compound	theory	remark	electron barrier [eV]
1L-PtS₂ contacted by nickel monoaluminide (110)	ML-r2SCAN+rVV10 with HSE06 band edges	this method failed a lab check	1.22
monolayer TiS3 on TiN(100)	ML-r2SCAN+rVV10 with HSE06 band edges	this method failed a lab check	0.08
1L-phosphorene contacted by iridium(111)	ML-r2SCAN+rVV10 with HSE06 band edges	this method failed a lab check	0.39
1L-PtSe₂ contacted by cobalt(0001)	ML-r2SCAN+rVV10 with HSE06 band edges	this method failed a lab check	1.05